Learned estimates of DFT results for possibly hypothetical materials

Cr2 Mn3 O24 Sb6 Sn1 in No. 159; ML-hybrid DFT (HSE06); predicted band gap Eg 2.05 eV
Ag1 Fr1 S3 Se1 in No. 14; ML-hybrid DFT (HSE06); predicted band gap Eg 2.88 eV
B6 Ge3 O17 Rb4 in No. 9; ML-hybrid DFT (HSE06); predicted band gap Eg 5.99 eV
Al2 Ba1 O6 Ti1 in No. 71; ML-hybrid DFT (HSE06); predicted band gap Eg 4.76 eV
Br18 Ce3 Cs2 K2 Li1 in No. 87; ML-hybrid DFT (HSE06); predicted band gap Eg 1.84 eV
Dy4Te3S4 in C2/m; ML-hybrid DFT (HSE06) (remark: 4f levels left out); predicted band gap Eg 2.14 eV
B2 Be2 O5 in No. 44; ML-DD-RSH-CAM with spin-orbit coupling; predicted band gap Eg 10.22 eV
Al3 Ba3 Ge2 O14 Sb1 in No. 150; ML-hybrid DFT (HSE06); predicted band gap Eg 5.34 eV
K1 O5 Sb1 Ti1 in No. 62; ML-hybrid DFT (HSE06); predicted band gap Eg 4.59 eV
LuIn2Te4C2S2 in P4mm; ML-hybrid DFT (HSE06); predicted band gap Eg 0.00 eV
C24H36N2O6S2 in No. 2; ML-hybrid DFT (HSE06); predicted band gap Eg 4.01 eV
Ag2S2O5 in C2; ML-hybrid DFT (HSE06); predicted band gap Eg 3.41 eV
K3LiPu2S6 in C2/m; ML-hybrid DFT (HSE06); predicted band gap Eg 1.75 eV
Al2 Bi1 Rh2 in No. 156; ML-hybrid DFT (HSE06); predicted band gap Eg 0.00 eV
Ca1 Mo1 O6 Si1 in No. 121; ML-G0W0 with spin-orbit coupling; predicted band gap Eg 5.12 eV
Ca3Ga2Bi2O9 in P21/c; ML-G0W0 with spin-orbit coupling; predicted band gap Eg 4.48 eV
ordered CdSe0.75S0.25 in No. 31; ML-hybrid DFT (HSE06); predicted band gap Eg 1.71 eV
Ga1 Hf2 O4 in No. 6; ML-hybrid DFT (HSE06); predicted band gap Eg 0.00 eV
K4 Pd5 Te10 Ti2 Zr1 in No. 23; ML-hybrid DFT (HSE06); predicted band gap Eg 0.96 eV
Mo1 N4 Na6 in No. 186; ML-QSGW; predicted band gap Eg 3.98 eV
Na3 O6 Sr2 V1 in No. 12; ML-hybrid DFT (HSE06); predicted band gap Eg 3.34 eV
Ca2GaNbO6 in I4/m; ML-GW (G₀W₀@r²SCAN); predicted band gap Eg 5.66 eV
W2TcSe4S2 in R3m; ML-HSE06+D3; predicted band gap Eg 0.93 eV
Cu3 Rh2 Se8 in No. 12; ML-hybrid DFT (HSE06); predicted band gap Eg 0.00 eV